Estimated by a model fitted to DFT

ML-HSE06 run on α-quartz GeO2, S_O-K_i complex (remark: shallow levels aren't counted) finished: thermodynamic charge transition level (+1/-1) from the valence band = 4.69 eV
ML-estimated HSE06 run on wurtzite AlN, Fe on Al's site next to Hf on Al's site (remark: shallow levels aren't counted) finished: +1/0 ionization level above the VBM = 2.62 eV
ML-estimated HSE06 run on 4H-silicon carbide (#186), defect pair of a vanadium dopant on a C site and Cr in an interstitial position (remark: shallow levels aren't counted) finished: trap level Et − Ev (+/0) = 2.26 eV
estimated HSE06 run on β-Ga2O3, Mo substituting for Ga in the first coordination shell of the C_i defect (remark: shallow levels aren't counted) finished: transition level above valence band (+1/0) = 3.33 eV